Estimated by a model fitted to DFT

With estimated r2SCAN+rVV10, we obtain for a L12 HfIr3(100)/cubic FeSi(100) junction (remark: this method failed a lab check: work of separation) a work of separation (WoS) of 5.2 J/m^2.
With estimated r2SCAN+rVV10, we obtain for I4/mcm Co2B(101) on I-43d Y2C3(110) a work of separation (WoS) of 2.88 J/m^2.
With estimated r2SCAN+rVV10, we obtain for I4/mmm Mn3Ga(001) on Pbam Bi2Al4O9(010) (remark: this method failed a lab check: work of separation) a work of separation (WoS) of 1.58 J/m^2.
With estimated r2SCAN+rVV10, we obtain for a cubic Laves phase NdPt2(100)/cubic Mo3Si(100) junction a work of separation (WoS) of 3.77 J/m^2.
Calculations on a MoSi2-type TaNi2(001)/cubic PbSe(111) junction with estimated r2SCAN+rVV10 (remark: this method failed a lab check: work of separation) yield a work of separation (WoS) of 1.43 J/m^2.
Calculations on a hexagonal Zr5Si3(0001)/MAX-phase Ti2GaN(0001) junction with estimated r2SCAN+rVV10 yield a work of separation (WoS) of 4.25 J/m^2.
Calculations on an α-Al(111)/MAX-phase Zr2InN(0001) junction with estimated r2SCAN+rVV10 yield a work of separation (WoS) of 3.48 J/m^2.
Calculations on a cubic GaN(110)/cubic Cu3TaSe4(110) junction with estimated r2SCAN+rVV10 yield a work of separation (WoS) of 0.9 J/m^2.
With estimated r2SCAN+rVV10, we obtain for a cubic Ir(111)/orthorhombic TlI(010) junction (remark: this method failed a lab check: work of separation) a work of separation (WoS) of 1.03 J/m^2.
Calculations on P21/c Ca3WO6(010) on I4/mcm AgAuF4(110) with estimated r2SCAN+rVV10 yield a work of separation (WoS) of 1.04 J/m^2.
Calculations on P6/mmm VB2(10-12) on P63/mmc Co(10-10) with estimated r2SCAN+rVV10 yield a work of separation (WoS) of 4.05 J/m^2.
Calculations on a cubic LaRu2(110)/cubic SrN2O6(110) junction with estimated r2SCAN+rVV10 (remark: this method failed a lab check: work of separation) yield a work of separation (WoS) of 2.45 J/m^2.